Surrogate-model predictions

At the ML-estimated r²SCAN+rVV10 level, Pm-3m YZn(110) on P4/mbm Hf3Si2(110) shows an interface separation energy of 3.53 J/m2. At the ML-estimated r²SCAN+rVV10 level, hexagonal Mg (0001) on tetragonal SrCu2O2 (100) (remark: this method failed a lab check: work of separation) shows an interface separation energy of 0.99 J/m2. According to ML-estimated r²SCAN+rVV10, P6/mmm ZrB2(10-11) on F-43m CdSe(110) (remark: this method failed a lab check: work of separation) has an interface separation energy of 1.45 J/m2. According to ML-estimated r²SCAN+rVV10, the AgMg (110)/B-terminated MoB2 (0001) interface (remark: this method has passed no lab check, and failed one on pairs that react) has a work of interfacial separation per unit area of 2.53 J/m2. At the ML-estimated r²SCAN+rVV10 level, P4/mbm Mo3B2(100) on Im-3m Cs(110) shows an interface separation energy of 0.9 J/m2. According to ML-estimated r²SCAN+rVV10, Nb(110) on LaGaO3(100) (orthorhombic perovskite structure) (remark: this method failed a lab check: a work of adhesion's change between two substrates) has a work of interfacial separation per unit area of 2.63 J/m2. According to ML-estimated r²SCAN+rVV10, hexagonal SrCuAs (10-10) on rhombohedral KNdS2 (10-14) has an interface separation energy of 1.04 J/m2. According to ML-estimated r²SCAN+rVV10, tetragonal MgF2 (110) on foordite SnNb2O6 (100) has an interface separation energy of 0.19 J/m2. At the ML-estimated r²SCAN+rVV10 level, bcc Cs (100) on hexagonal C (0001) shows an interface separation energy of 0.37 J/m2. According to ML-estimated r²SCAN+rVV10, tetragonal YSi2 (101) on tetragonal Ag2BaGeS4 (110) (remark: this method failed a lab check: work of separation) has an interface separation energy of 1.48 J/m2. According to ML-estimated r²SCAN+rVV10, cubic YIr2 (111) on TaN (11-20) [P-62m] has an interface separation energy of 3.17 J/m2. According to ML-estimated r²SCAN+rVV10, tetragonal Ba2ZnN2 (101) on tetragonal Cu2S (102) has an interface separation energy of 1.37 J/m2. At the ML-estimated r²SCAN+rVV10 level, the Pb (111)/TiN (001) interface (remark: this method has passed no lab check, and failed one on pairs that react) shows a work of interfacial separation per unit area of 0.89 J/m2. According to ML-estimated r²SCAN+rVV10, the Y (0001)/VB (111) interface (remark: this method has passed no lab check, and failed one on pairs that react) has a work of interfacial separation per unit area of 3.52 J/m2. According to ML-estimated r²SCAN+rVV10, β′-TaRu (101) on hcp Os (10-11) has an interface separation energy of 6.39 J/m2. According to ML-estimated r²SCAN+rVV10, Zn(0001) on PtSi(011) (MnP structure) (remark: this method has passed no lab check, and failed one on pairs that react) has a work of interfacial separation per unit area of 1.68 J/m2. At the ML-estimated r²SCAN+rVV10 level, hexagonal Ru2B3 (10-11) on cubic InAs (100) (remark: this method failed a lab check: work of separation) shows an interface separation energy of 2.35 J/m2. According to ML-estimated r²SCAN+rVV10, β′-TaRu (111) on tetragonal MoSi2 (110) has an interface separation energy of 5.06 J/m2. According to ML-estimated r²SCAN+rVV10, orthorhombic SiSe2 (100) on spinel Mg2GeO4 (111) has an interface separation energy of 0.5 J/m2. According to ML-estimated r²SCAN+rVV10, trigonal MgI2 (0001) on cubic CdS (110) has an interface separation energy of 0.19 J/m2. At the ML-estimated r²SCAN+rVV10 level, fcc Au (110) on tetragonal CoSn2 (101) shows an interface separation energy of 2.03 J/m2. At the ML-estimated r²SCAN+rVV10 level, Cmcm InPO4(011) on P4/nmm SmSF(001) shows an interface separation energy of 0.82 J/m2. According to ML-estimated r²SCAN+rVV10, cubic Nb3Sn (110) on cubic KCl (100) (remark: this method failed a lab check: work of separation) has an interface separation energy of 0.77 J/m2. According to ML-estimated r²SCAN+rVV10, P63/mmc Ta3AlC2(0001) on C2/m Pt3Si(11-1) has an interface separation energy of 4.93 J/m2. At the ML-estimated r²SCAN+rVV10 level, Fdd2 Y3Ge5(001) on Pbca PdSe2(001) (remark: this method failed a lab check: work of separation) shows an interface separation energy of 0.94 J/m2. According to ML-estimated r²SCAN+rVV10, the CoAl (110)/MoB (112) interface (remark: this method has passed no lab check, and failed one on pairs that react) has a work of interfacial separation per unit area of 3.98 J/m2. According to ML-estimated r²SCAN+rVV10, orthorhombic ZrGe2 (001) on cubic AlP (110) (remark: this method failed a lab check: work of separation) has an interface separation energy of 1.14 J/m2. At the ML-estimated r²SCAN+rVV10 level, the Ir (111)/TiAl-terminated Ti3AlN (111) interface (remark: this method has passed no lab check, and failed one on pairs that react) shows a work of interfacial separation per unit area of 5.98 J/m2. At the ML-estimated r²SCAN+rVV10 level, hexagonal BaAg5 (0001) on trigonal GeO2 (10-10) (remark: this method failed a lab check: work of separation) shows an interface separation energy of 2.64 J/m2. At the ML-estimated r²SCAN+rVV10 level, B2 TbMg (110) on columbite CaNb2O6 (100) (remark: this method failed a lab check: work of separation) shows an interface separation energy of 0.79 J/m2. According to ML-estimated r²SCAN+rVV10, cubic V3Sn (100) on rhombohedral AlF3 (01-12) (remark: this method failed a lab check: work of separation) has an interface separation energy of 1.13 J/m2. According to ML-estimated r²SCAN+rVV10, cubic ThN (100) on fcc Pb (111) has an interface separation energy of 1.37 J/m2.